Machine-learning estimates, not calculations

| crystal | theory | remark | work of separation [J/m²] |
|---|---|---|---|
| tetragonal V3B2(100) with a cubic PaIr3(100) overlayer | ML-estimated r2SCAN+rVV10 | - | 6.86 |
| P63/mmc Mg(10-10) on Fm-3m YB12(111) | ML-estimated r2SCAN+rVV10 | - | 3.86 |
| orthorhombic FeSe2(010) with a hexagonal TaS2(0001) overlayer | ML-estimated r2SCAN+rVV10 | this method failed a lab check: work of separation | 0.39 |
| orthorhombic Na2S5(011) with a cubic NbRh3(100) overlayer | ML-estimated r2SCAN+rVV10 | this method failed a lab check: work of separation | 3.24 |